Neural-network predictions for possibly hypothetical materials (not simulated directly).

| Crystal | Symmetry | Theory | E_form [eV atom⁻¹] |
|---|---|---|---|
| shannonite (Pb2O(CO3)) | - | ML-DFT-r2SCAN | -1.40 |
| trigonal Be4Al15Si13N35 | P3m1 | ML-DFT-r2SCAN | -1.41 |
| orthorhombic Ce3Ti9S3N2 | Pnma | ML-DFT-r2SCAN | -1.17 |
| monoclinic RbLu(CO3)2 | C2/c | ML-DFT-HSE06 | -2.19 |
| rhombohedral InAs3O9 | R-3m | ML-DFT-HSE06 | -1.24 |
| NaPH2Se2 | C2/m | ML-r²SCAN+rVV10 | -0.42 |
| AlCrFeO6 | P42nm | ML-DFT-r2SCAN | -2.05 |
| BaHf2CuP4 | Cmcm | ML-DFT-r2SCAN | -1.08 |
| K(NH3)2I | C2/c | ML-r²SCAN+rVV10 | -0.60 |
| tetragonal Ca2LaCu | P4mm | ML-DFT-r2SCAN | -0.02 |
| Cs2MgCdBr6 | P1 | ML-r²SCAN+rVV10 | -1.67 |
| Ta2WGe6 | Fm-3m | ML-DFT-r2SCAN | 0.14 |
| orthorhombic LaLu2O3N | Pnma | ML-r²SCAN+U | -3.27 |
| orthorhombic LaNiAg2Au | Imm2 | ML-DFT-r2SCAN | -0.30 |
| hexagonal NiRh6Au2 | P-62m | ML-DFT-r2SCAN | 0.12 |
| tetragonal Sr6ScAl2O12 | I4/mmm | ML-DFT-r2SCAN | -3.03 |
| orthorhombic Li3Ce2Zr15 | Fmm2 | ML-DFT-r2SCAN | 0.07 |
| orthorhombic BaAg2SnSe4 | Ama2 | ML-r²SCAN+rVV10 | -0.85 |
| tetragonal Mg16Ni3Si4 | P422 | ML-DFT-r2SCAN | -0.11 |
| rhombohedral Mg4TaNb3N8 | R-3m | ML-DFT-r2SCAN | -1.25 |
| orthorhombic Y2Zr6P9 | Pbam | ML-DFT-r2SCAN | -1.50 |
| orthorhombic LiPaO3 | Pnma | ML-DFT-r2SCAN | -3.38 |
| monoclinic DySbTe3 | P2/m | ML-DFT-r2SCAN | -0.88 |
| orthorhombic Ba2WO3N | Immm | ML-DFT-r2SCAN | -2.34 |
| La7BSb16Au6 | R-3m | ML-r²SCAN+rVV10 | -0.73 |
| Ta11Ag2C9 | R-3m | ML-DFT-r2SCAN | -0.57 |
| cubic SnB4P3 | P-43m | ML-DFT-r2SCAN | -0.03 |
| monoclinic Bi2ZnGeO6 | Cm | ML-r²SCAN+rVV10 | -1.56 |
| monoclinic NaLiYIO6 | P2_1/c | ML-DFT-r2SCAN | -1.87 |
| orthorhombic La3YS6 | Ibca | ML-DFT-HSE06 | -2.40 |
| tetragonal Rb2PaI5Cl | I4mm | ML-r²SCAN+rVV10 | -1.60 |
| orthorhombic Hf3Ge5Ir5Rh4 | Cmmm | ML-r²SCAN+rVV10 | -0.70 |